Estimates, from a fitted model

Each compound, then its ML-estimated CTE [10⁻⁶/K]
Mg12Cu17O29 is 11.8
HfLi2S3 is 19.4
InPd3B is 12.3
MgCoHfS4 is 9.9
Cd2Re2Pd7 is 11.1
TbSiGe is 13.1
NbFe4 is 9.8
Eu0.6Co0.4 (Im-3m, #229) is 23.0
TlH0.96F0.04 is 31.1
V0.15In1.85O3 is 9.3
NaZr2GaO6 is 8.7
Hf0.97Sb0.03C (Fm-3m, #225) is 7.4
Sm0.97Ce0.03 is 12.3